orthorhombic GaAgTeSe in No. 24, Ga vacancy (V_Ga)
functional: ML-DD-RSH-CAM
remark: further charges may be stable
(+/0) CTL above the VBM: 0.39 eV

Hf2RhIrAs2 in Pm, interstitial H
functional: ML-r2SCAN with HSE06 band edges
remark: further charges may be stable
(+/0) CTL above the VBM: 0.51 eV

orthorhombic copper magnesium vanadium oxide CuMgVO4 in No. 63, Al incorporated on the Mg sublattice (Al_Mg)
functional: ML-HSE06
remark: further charges may be stable
(+/0) CTL above the VBM: 1.59 eV

monoclinic TaVCo2Sn2 intermetallic in No. 6, Co vacancy (Vac_Co)
functional: ML-r2SCAN with HSE06 band edges
remark: further charges may be stable
(+/0) CTL above the VBM: 1.00 eV

monoclinic silver gold fluoride AgAuF3 in No. 14, I incorporated on the F sublattice (I_F)
functional: ML-HSE06
remark: further charges may be stable
(+/0) CTL above the VBM: 0.41 eV

trigonal barium magnesium arsenide BaMg2As2 in No. 164, Cr incorporated on the Mg sublattice (Cr_Mg)
functional: ML-HSE06
remark: further charges may be stable
(+/0) CTL above the VBM: 0.39 eV

Ag2InGaS4 in I-4, Fe on Ga's site
functional: ML-r2SCAN with HSE06 band edges
remark: further charges may be stable
(+/0) CTL above the VBM: 0.14 eV

monoclinic Hf3O3N2 in No. 8, O vacancy (V_O)
functional: ML-HSE06
remark: further charges may be stable
(+/0) CTL above the VBM: 2.90 eV

tetragonal germanium disulfide in No. 122, O incorporated on the S sublattice (O_S)
functional: ML-r2SCAN with HSE06 band edges
remark: further charges may be stable
(+/0) CTL above the VBM: 0.18 eV

monoclinic ZnP2S6 in No. 15, Mo incorporated on the S sublattice (Mo_S)
functional: ML-r2SCAN with HSE06 band edges
remark: further charges may be stable
(+/0) CTL above the VBM: 1.21 eV

orthorhombic strontium scandium gallium sulfide Sr2ScGaS5 in No. 36, Mg incorporated on the Sc sublattice (Mg_Sc)
functional: ML-HSE06
remark: further charges may be stable
(+/0) CTL above the VBM: 0.40 eV

monoclinic SnZnSbAs in No. 9, Re incorporated on the Zn sublattice (Re_Zn)
functional: ML-HSE06
remark: further charges may be stable
(+/0) CTL above the VBM: 0.31 eV

orthorhombic BeSiAsP in No. 24, Mg incorporated on the Be sublattice (Mg_Be)
functional: ML-HSE06
remark: further charges may be stable
(+/0) CTL above the VBM: 0.01 eV

PtAs2 in Pa-3, S on As's site
functional: ML-r2SCAN with HSE06 band edges
remark: further charges may be stable
(+/0) CTL above the VBM: 0.58 eV

hexagonal Bi2Si3O9 in No. 176, Co incorporated on the Bi sublattice (Co_Bi)
functional: ML-DD-RSH-CAM
remark: further charges may be stable
(+/0) CTL above the VBM: 0.71 eV

YCu18Sc17O36 in P-3m1, interstitial O
functional: ML-HSE06
remark: further charges may be stable
(+/0) CTL above the VBM: 0.70 eV

Ag2HgSnTe3S in Cm, interstitial H
functional: ML-HSE06
remark: further charges may be stable
(+/0) CTL above the VBM: 0.51 eV

tetragonal SnCd2SiP4 in No. 82, In incorporated on the Cd sublattice (In_Cd)
functional: ML-r2SCAN with HSE06 band edges
remark: further charges may be stable
(+/0) CTL above the VBM: 1.91 eV

tetragonal strontium calcium zirconium oxide Sr2CaZr3O9 in No. 123, O vacancy (V_O)
functional: ML-DD-RSH-CAM
remark: further charges may be stable
(+/0) CTL above the VBM: 5.30 eV

tetragonal SrK2P4O12 in No. 82, N incorporated on the O sublattice (N_O)
functional: ML-HSE06
remark: further charges may be stable
(+/0) CTL above the VBM: 0.43 eV

Sr7MgTe8S24 in P3, S on Te's site
functional: ML-HSE06
remark: further charges may be stable
(+/0) CTL above the VBM: 0.34 eV

cubic RhSbSe in No. 198, H in an interstitial position (H_i)
functional: ML-r2SCAN with HSE06 band edges
remark: further charges may be stable
(+/0) CTL above the VBM: 1.12 eV

cubic sodium sulfide in No. 225, S vacancy (V_S)
functional: ML-r2SCAN+rVV10 with HSE06 band edges
remark: further charges may be stable
(+/0) CTL above the VBM: 2.55 eV

tetragonal ordered MgSe0.2S0.8 in No. 139, Cl incorporated on the S sublattice (Cl_S)
functional: ML-HSE06
remark: further charges may be stable
(+/0) CTL above the VBM: 3.50 eV

triclinic K4Ni(N3)6·2H2O in No. 2, Cl incorporated on the O sublattice (Cl_O)
functional: ML-r2SCAN with HSE06 band edges
remark: further charges may be stable
(+/0) CTL above the VBM: 1.28 eV

TbErAg2Se4 in Cmm2, Zr on Er's site
functional: ML-HSE06
remark: further charges may be stable; 4f levels left out
(+/0) CTL above the VBM: 1.19 eV

monoclinic yttrium tantalate in No. 13, Cl incorporated on the O sublattice (Cl_O)
functional: ML-HSE06
remark: further charges may be stable
(+/0) CTL above the VBM: 4.69 eV

triclinic ordered Ge0.3125Si0.6875 in No. 1, P incorporated on the Ge sublattice (P_Ge)
functional: ML-r2SCAN with HSE06 band edges
remark: further charges may be stable
(+/0) CTL above the VBM: 1.03 eV

monoclinic Bi6HfO16P2 in No. 5, Nb incorporated on the Hf sublattice (Nb_Hf)
functional: ML-DD-RSH-CAM
remark: further charges may be stable
(+/0) CTL above the VBM: 3.68 eV

orthorhombic GeNb2O7 in No. 52, O interstitial (O_i)
functional: ML-r2SCAN with HSE06 band edges
remark: further charges may be stable
(+/0) CTL above the VBM: 1.80 eV

monoclinic silver zinc tantalum oxide AgZnTaO4 in No. 14, Zn interstitial (Zn_i)
functional: ML-r2SCAN with HSE06 band edges
remark: further charges may be stable
(+/0) CTL above the VBM: 2.58 eV

orthorhombic ordered Ba1.5Ca0.5Si in No. 72, Y incorporated on the Ca sublattice (Y_Ca)
functional: ML-HSE06
remark: further charges may be stable
(+/0) CTL above the VBM: 0.32 eV